Surrogate-model predictions

With ML-HSE06, we obtain for the Cr<sub>i</sub>–N<sub>O</sub> center in polar orthorhombic hafnium oxide [Pca2<sub>1</sub>] a binding energy of the complex for N<sub>O</sub>′ + Cr<sub>i</sub>′′ ⇌ (N<sub>O</sub>–Cr<sub>i</sub>)′′′ (positive means attraction) of -0.04 eV.